Machine-learning estimates, not calculations

Si-I, 1NN complex of a single Be atom replacing Si with an empty Si lattice site by surrogate HSE06 → binding energy (positive if they attract) (Be_Si(-2) + v_Si(+1) → Be_Si–v_Si(-1)) 1.55 eV
zinc-blende GaAs, Cl_As-In_Ga complex by surrogate HSE06 → fixed-charge binding energy for Cl_As(0) + In_Ga(0) → Cl_As–In_Ga(0) 0.42 eV
monoclinic HfO2, Na on Hf's site next to Ti on Hf's site by estimated HSE06 → energy lowering upon pairing, Na_Hf(+1) + Ti_Hf(0) → Na_Hf–Ti_Hf(+1) 0.37 eV
α-Al2O3, Ba replacing an Al atom next to C substituting for O by ML-predicted HSE06 → pair binding energy at total charge +3 4.75 eV
hexagonal GaN, one Ga atom in an interstitial position adjacent to a single Ge atom replacing Ga by ML-predicted HSE06 → defect-pair binding energy for Ge_Ga(+1) + Ga_i(+1) + 2 e⁻ → Ge_Ga–Ga_i(0) 0.37 eV
4H-SiC, complex of Ag occupying one C site and the Pt_Si substitutional defect at nearest-neighbour separation by ML-estimated HSE06 → pair binding energy (Ag_C(-1) + Pt_Si(-1) → Ag_C–Pt_Si(-2)) 1.49 eV
rutile SnO2 (space group P42/mnm), complex of indium substituting for tin and lutetium in place of one tin atom by surrogate HSE06 → binding energy, neutral complex from neutral partners 0.69 eV
diamond (C), 1NN complex of the Co_i defect with Cl at a site normally held by C by estimated HSE06 → association energy for Cl_C(-1) + Co_i(0) → Cl_C–Co_i(-1) 3.97 eV
beta-Ga2O3 (space group C2/m), 1NN complex of substitutional Ni on the Ga site with Zn occupying one Ga site by ML-HSE06 → binding energy (positive if they attract) (Fermi level at the host's own trapped hole's level) 0.16 eV